Estimated by a model fitted to DFT

| Crystal | Method | Remark | Interfacial work of separation [J/m²] |
|---|---|---|---|
| P4/mbm Ta3B2(110)/Fm-3m TiN(100) stack | ML-estimated r²SCAN+rVV10 | - | 2.7 |
| Fm-3m Cu(111) on P-3c1 Mg4Ta2O9(0001) | ML-estimated r²SCAN+rVV10 | this method failed a lab check: work of separation | 0.8 |
| P4/nmm SnO(001)/P4/nmm LaOF(100) stack | ML-estimated r²SCAN+rVV10 | - | 0.4 |
| Fm-3m Yb(110) on Ia-3 Dy2O3(110) | ML-estimated r²SCAN+rVV10 | this method failed a lab check: work of separation | 1.6 |
| P63/mmc Hf(10-10)/F-43m ScPdSb(110) stack | ML-estimated r²SCAN+rVV10 | this method failed a lab check: work of separation | 2.6 |
| P63/mmc Tc(10-11) on Pna21 ZnSiN2(010) | ML-estimated r²SCAN+rVV10 | this method failed a lab check: work of separation | 3 |
| Pm-3m Ti3AlC(100)/P42/mnm GeO2(100) stack | ML-estimated r²SCAN+rVV10 | this method failed a lab check: work of separation | 3.9 |
| Fm-3m Cu(110)/Ia-3 Mg3P2(110) stack | ML-estimated r²SCAN+rVV10 | this method failed a lab check: work of separation | 1.9 |